All values below are estimates from a machine-learned model of what the named method would give, not calculations or measurements. Some random noise has been added.

Evaluating the relaxed work of separation (cost per unit area of detaching the film, with the impurity on the more favourable face) for the gallium(010)/tungsten disilicide (001) interface with 13.0 oxygen atoms per square nanometre (remark: this method has passed no lab check, and failed one on pairs that react) with surrogate r²SCAN+rVV10 gives 0.81 J m-2.
The surrogate DFT (r2SCAN) prediction for the relaxed work of separation (cost per unit area of detaching the film, with the impurity on the more favourable face) of the niobium(110)/tantalum hemicarbide (01-11) boundary decorated with 9.2 atoms of manganese per square nanometre (remark: not checked against measurements) is 4.50 J m-2.
Turning to a film of indium(101) on Ta-terminated ditantalum nitride (0001) with 0.85 ML of fluorine at the interface (remark: not checked against measurements), the surrogate DFT (r2SCAN) film-substrate work of separation (including relaxation, with the impurity remaining on the surface where it is more stable) amounts to 0.5 J m-2.
Our surrogate DFT (r2SCAN) estimate of the work of separation (relaxed, with the impurity staying on whichever surface gives the lower energy) for tantalum(110)/tetragonal zirconia-type zirconia(001) with 7.7 oxygen atoms per square nanometre between film and substrate (remark: not checked against measurements) is about 1.25 J m-2.
With exchange and correlation described by surrogate DFT (r2SCAN), the relaxed adhesion energy (work per area to split the interface, minimized over which surface keeps the impurity) for the vanadium(110)/tellurium dioxide (101) stack with fluorine at 3.5 atoms per nm² between the layers (remark: not checked against measurements) is 3.98 J m-2.
The short answer is that the surrogate r²SCAN+rVV10 relaxed work of separation (cost per unit area of detaching the film, with the impurity on the more favourable face) for ruthenium aluminide (110) on β-silicon nitride-type silicon nitride (10-10) with 1.3e15 atoms/cm² of carbon between them (remark: this method failed its lab check) is about 2.2 J m-2.
The surrogate r²SCAN+rVV10 value of the work of separation (relaxed, with the impurity staying on whichever surface gives the lower energy) for the gallium(010)-on-4H-type silicon carbide (11-20) interface carrying manganese at 1/4 monolayer coverage (remark: this method failed its lab check) is about 2.3 J m-2.
For the film-substrate work of separation (including relaxation, with the impurity remaining on the surface where it is more stable) for an interface holding oxygen at 7.0 atoms per nm² between sodium(110) and strontium fluoride (111) (remark: not checked against measurements), the surrogate DFT (r2SCAN) value is about 0.6 J m-2.
In the surrogate DFT (r2SCAN) description of indium(101) on B-terminated vanadium diboride (0001) with oxygen at a coverage of 1 ML trapped beneath the film (remark: not checked against measurements), the interfacial work of separation is about 0.9 J m-2.
Evaluating the separation energy per unit area (after relaxation, impurity kept on the side that minimizes the energy) for the iron(110)/nickel germanide (011) boundary decorated with 12.2 atoms of boron per square nanometre (remark: not checked against measurements) with surrogate DFT (r2SCAN) gives 2.28 J m-2.
The predicted interfacial work of separation (both surfaces relaxed, impurity retained by the one that binds it more strongly) for Si-terminated pentatungsten trisilicide (110) covered first with 6.7 chlorine atoms per square nanometre and then with antimony(0001) (remark: not checked against measurements), using surrogate DFT (r2SCAN), is about 0.2 J m-2.
For tantalum(110)/C-terminated Ti<sub>3</sub>AlC(111) with 9.5e14 atoms/cm² of phosphorus between film and substrate (remark: this method has passed no lab check, and failed one on pairs that react), surrogate r²SCAN+rVV10 gives the work of separation (relaxed, with the impurity staying on whichever surface gives the lower energy) as 3.34 J m-2.
Entry for a film of osmium(0001) on tungsten trioxide (001) with an amount of boron equivalent to 1/3 ML at the interface (remark: this method failed a lab check: a work of adhesion's change between two substrates): surrogate r²SCAN+rVV10 relaxed work of separation (impurity left on the energetically preferred surface) = 1.4 J m-2.
Question: For copper(001) bonded to TiSi-terminated pentatitanium trisilicide (0001) with 5.2 atoms/nm² of sulfur in between (remark: this method has passed no lab check, and failed one on pairs that react), what is the work of separation in surrogate r²SCAN+rVV10? Answer: 1.6 J m-2.
The short answer is that the surrogate DFT (r2SCAN) relaxed separation work for tin(100) on V-terminated vanadium aluminum carbide (0001) with 5.2e14 oxygen atoms per square centimetre trapped beneath the film (remark: not checked against measurements) is 1.2 J m-2.
